Surrogate-model predictions

Pa-3 RuSe2(100) on Fm-3m LiI(100) was studied in estimated r2SCAN+rVV10, where its work of separation (WoS) equals 0.75 J/m². the Rb₂Se(110)/NaInSe₂(10-14) interface was studied in estimated r2SCAN+rVV10, where its work of separation (WoS) equals 0.42 J/m². Within estimated r2SCAN+rVV10, the BaMoO₃(110)/Pd₂B(010) interface is found to have a work of separation (WoS) of 1.24 J/m². Within estimated r2SCAN+rVV10, the ScGe(001)/Dy(10-11) interface is found to have a work of separation (WoS) of 2.17 J/m². Within estimated r2SCAN+rVV10, the Pt₂Ge₃(100)/MoO₃(100) interface (remark: this method failed a lab check: work of separation) is found to have a work of separation (WoS) of 0.76 J/m². Within estimated r2SCAN+rVV10, the Ca₃VN₃(010)/B(10-11) interface is found to have a work of separation (WoS) of 2.25 J/m². Within estimated r2SCAN+rVV10, the SrPd₂(111)/PaIr₃(111) interface is found to have a work of separation (WoS) of 3.22 J/m². Within estimated r2SCAN+rVV10, the Pb(110)/Tc(0001) interface is found to have a work of separation (WoS) of 2.32 J/m². Within estimated r2SCAN+rVV10, the Al(111)/YPd₃(110) interface is found to have a work of separation (WoS) of 3.63 J/m². Within estimated r2SCAN+rVV10, the Sn(100)/TiTc(110) interface is found to have a work of separation (WoS) of 3.21 J/m². the RbMnF₃(100)/InP(100) interface was studied in estimated r2SCAN+rVV10, where its work of separation (WoS) equals 0.91 J/m². the MoGe₂(001)/TaRu(110) interface was studied in estimated r2SCAN+rVV10, where its work of separation (WoS) equals 4.24 J/m². Within estimated r2SCAN+rVV10, the Fe₄N(100)/CaO(100) interface (remark: this method failed a lab check: work of separation) is found to have a work of separation (WoS) of 1.53 J/m². the hexagonal Co(0001)/LiNbO₃(11-20) interface was studied in estimated r2SCAN+rVV10 (remark: this method failed a lab check: work of separation), where its work of separation (WoS) equals 1.62 J/m². the Pt₃Si(10-1)/KBr(100) interface was studied in estimated r2SCAN+rVV10 (remark: this method failed a lab check: work of separation), where its work of separation (WoS) equals 0.64 J/m². Within estimated r2SCAN+rVV10, the ScB₂(11-20)/ThIr₅(10-10) interface is found to have a work of separation (WoS) of 5.41 J/m².